Surrogate-model predictions

Within ML-r2SCAN+rVV10, the hexagonal Ti₂AlC (0001)/tetragonal MgSiAs₂ (100) interface (remark: this method failed a lab check: work of separation) is found to have a W_sep of 3.47 J m⁻².
the tetragonal Ba₂PbO₄ (110)/cubic GeTe (111) interface was studied in ML-r2SCAN+rVV10, where its W_sep equals 0.81 J m⁻².